At the ML-r²SCAN level, CdBi$_2$PbO$_6$ in R3 shows a C$_{44}$ of 26 GPa.
At the ML-r²SCAN level, Co$_2$LaSrN$_2$ in P4$_2$/nnm shows a highest magnetic moment on any atom of 1.5 μ_B.
At the ML-r²SCAN level, sodalite-type Al$_6$Sr$_4$O$_{12}$Te shows a sub-gap reflectivity R of 0.068.
According to ML-r²SCAN, Au$_6$Ni$_4$Ca in P$\bar{6}$m2 has an interband contribution to ε$_2$ at 0.5 eV of 92.